{"formula": "amorphous 73.9Al2O3–26.1MgO (mol%)", "xc": "ML-r2SCAN+rVV10", "remark": "a learned potential made the glass", "Young's modulus [GPa]": 151}
{"formula": "(0001)-oriented Ga7Cr3Te14 surface", "sg": "P-3", "xc": "ML-r2SCAN+rVV10", "vacuum work function [eV]": 4.33}
{"formula": "C7H5CuN4S", "sg": "P21/c", "xc": "ML-r2SCAN+rVV10", "hole mass [m0]": 5.4}
{"formula": "amorphous Mo70Sr24Pt6 oxide", "xc": "ML-r2SCAN", "remark": "a learned potential made the glass", "static k value": 12.1}